Lu2In3P5 [P1], neutral In-site vacancy (V(In)), at the In-rich extreme by ML-r²SCAN+rVV10 → formation energy E_f 3.1 eV
Lu2Te2S [P-3m1] by ML-r²SCAN, averaged at 300 K, over all directions → average hole effective mass 0.4 mₑ